Surrogate-model predictions

ML-HSE06 gives a nearest-neighbor pair of substitutional Nb on the Si sublattice and substitutional Na on the Hf sublattice in zircon-type HfSiO4 (remark: shallow levels aren't counted) a thermodynamic 0/-2 level above the valence band of 1.34 eV.
ML-HSE06 gives one Ti atom in place of a host La atom directly beside Zr at a site normally held by La in rhombohedral LaAlO3 a binding energy for all-neutral constituents of 0.55 eV.
ML-estimated HSE06 gives the nearest-neighbour pair of interstitial K and the Ti_Ge substitutional defect in alpha-quartz GeO2 (P3121) a complex binding energy, Ti_Ge(0) + K_i(+1) → Ti_Ge–K_i(+1) of 0.19 eV.
surrogate HSE06 gives Ta on Ga's site next to interstitial Ga in β-Ga2O3 (remark: shallow levels aren't counted) a transition level above valence band (+5/+3) of 2.45 eV.
surrogate r2SCAN predicts that mobile interstitial Re, q = +2 in La2O3 (P-3m1) (hexagonal) has a rate-limiting migration barrier of 1.79 eV.
surrogate HSE06 gives Y at the Al position next to a vanadium interstitial defect in alpha-Al2O3 a binding energy of the complex for (Y_Al–vanadium_i)^0 from Y_Al^0 + vanadium_i^0 (positive if bound) of 0.57 eV.
ML-estimated r2SCAN predicts that Hf migration by the interstitial mechanism in WS2 (P63/mmc) (bulk 2H, charge +4) has a rate-limiting migration barrier of 1.45 eV.
ML-predicted HSE06 predicts that a V_Hf vacancy paired with an oxygen atom at an interstitial site in polar orthorhombic HfO2 has a binding energy (positive if they attract) (between neutral defects) of 2.22 eV.
ML-HSE06 predicts that the nearest-neighbour configuration of In on the C sublattice and interstitial O in 4H-SiC has a binding energy of the neutral pair of 0.89 eV.
estimated HSE06 predicts that the As_N-Be_Al pair in wurtzite AlN (remark: shallow levels aren't counted) has an energy of the +2/+1 transition above the valence band top of 0.98 eV.
ML-estimated HSE06 predicts that Ti at a site normally held by In paired with Al occupying one In site at nearest-neighbour distance in zinc-blende InP (F-43m) has a binding energy at E_F = mid-gap of -0.05 eV.
ML-estimated HSE06 predicts that a vacancy of O next to interstitial Zn in wurtzite ZnO (remark: shallow levels aren't counted) has an energy of the +4/+2 transition above the valence band top of 0.42 eV.
ML-predicted HSE06 gives Hf in interstitial configuration in charge state +1 in CaF2 (fluorite-type) a migration barrier of 1.94 eV.
surrogate HSE06 gives the nearest-neighbour configuration of the Mn interstitial and the H_i defect in bixbyite In2O3 a pair binding energy for a Fermi level at the conduction band's bottom of 0.26 eV.
surrogate HSE06 predicts that the 0 state of W interstitial in Si (Fd-3m) (diamond-cubic) has a diffusion barrier of 2.03 eV.
ML-HSE06 gives a single Cl interstitial immediately neighbouring the S_P substitutional defect in zinc-blende GaP (F-43m) a pair binding energy (S_P(+1) + Cl_i(+1) → S_P–Cl_i(+2)) of -0.24 eV.
ML-HSE06 predicts that a complex of a Be interstitial and interstitial O in C (Fd-3m) has a binding energy in the neutral charge state of 1.91 eV.
estimated HSE06 gives C at an interstitial site and substitutional Te on the Ge site side by side in alpha-Ge a defect-pair binding energy for Te_Ge(+2) + C_i(-1) → Te_Ge–C_i(+1) of 0.93 eV.
estimated HSE06 predicts that the F_O substitutional defect next to As on the O sublattice in alpha-quartz SiO2 (P3221) has a defect-pair binding energy for As_O(0) + F_O(+1) → As_O–F_O(+1) of 0.92 eV.
ML-estimated HSE06 gives a nearest-neighbor pair of substitutional rhenium on the zirconium sublattice and a fluorine atom occupying an oxygen site in HfZrO4 (Pc) (an ordered alloy) (remark: shallow levels aren't counted) a position of the +1/0 level above the VBM of 4.36 eV.
surrogate HSE06 gives diffusing Ge interstitials with charge +4 in MgO (Fm-3m) (rock-salt) a kinetic barrier to long-range diffusion of 2.39 eV.
ML-predicted HSE06 predicts that the As-on-O substitution directly beside substitutional Si on the Sr site in tetragonal SrTiO3 (remark: shallow levels aren't counted) has a +8/+7 level relative to the VBM of 0.25 eV.
surrogate r2SCAN predicts that substitutional Lu on the Zr sublattice diffusing with a Zr vacancy carrying total charge -5 in ZrO2 (monoclinic) has a migration enthalpy of 2.63 eV.
surrogate HSE06 predicts that the Si_Zn substitutional defect adjacent to one Be atom in place of a host Ga atom in InGaZnO4 (P2/m) (an ordered alloy) (remark: shallow levels aren't counted) has a +2/+1 thermodynamic level (from VBM) of 0.13 eV.